Estimates, from a fitted model

Each compound, then its ML-estimated band gap E_g [electronvolts]
K₀.₈Cs₀.₂LaGeS₄: 3.4
Ca₀.₉₄Sr₀.₀₆MnGe₂O₆: 3.5
BaIn2SiS6: 3.1
CsErZnS₃ (cesium erbium zinc sulfide): 3.3
CdCs₂GeS₄: 3.3
S₀.₉₈Se₀.₀₂I₂O₆: 2.7
La₂CuSe₄Ag: 1.7
AsInOZn: 1.0
Cd₅AlInTe₈ (cadmium aluminum indium telluride): 1.6
Ba2Cu2O5P: 3.0
Cu₃AsSe₂.₀₈S₁.₉₂: 0.9
Sr₂ZnSe₃ (strontium zinc selenide): 2.8
Sb2Se1.89S1.11: 1.3
MgCd₅Bi₆Te₁₅ (magnesium cadmium bismuth telluride): 0.52
TaLi₃S₄ (tantalum lithium sulfide): 3.3
Sr2ZnCu1.84Pb0.16S2O2: 2.5
Cs₅La(PSe₃)₄: 2.5
Rb2.4Cs0.6S2: 2.4
GdCl₀.₅OF₀.₅: 5.9
CuSrO: 2.1
Fe2Se3: 0.76
Cs0.69Rb0.31SnI3: 1.4
La₀.₀₈FeY₀.₉₂O₃.₁₅ (lanthanum iron yttrium oxide): 2.1
Si0.95Sn0.05: 1.0
Ca₂NiTeO₆: 3.7
PPd6BrO5: 1.4
RbP₀.₉₂As₀.₀₈Se₃: 2.0
In₈S₅.₅Te₉.₅: 1.2
S₀.₁₉O₀.₈₁: 5.1
Na2NiGe5S12: 2.3
LiSbS₂O₈: 4.8
Lu₀.₁Pr₀.₉TaO₄ (lutetium praseodymium tantalum oxide): 4.4